A fitted model's guesses for real and hypothetical materials (not first-principles results)

[ML-r²SCAN with HSE06's shift] a-Ta56As22Te22 (remark: a learned potential made the glass; this method failed a lab check): predicted Tauc bandgap E_g = 2.2 eV
[ML-r²SCAN+U and HSE06] Mg7MnFe7CuGe16O48 (P-1): ε_s = 10
[ML-r²SCAN+rVV10] a-S53As22Te15Se10 (remark: a learned potential made the glass): Young modulus = 14 GPa
[ML-r²SCAN+rVV10 with HSE06 band edges] BaMg2As2(10-11) (P-3m1) contacted by Pt(111) (Fm-3m), lattice match 2 (remark: this method failed a lab check): Φ_Bn = 0.6 eV